Neural-network predictions for real and hypothetical materials (not simulated directly)

PtGe in contact with O-terminated diamond(110)
functional: ML-r2SCAN meta-GGA
energy per unit interface area: 1.44 J/m^2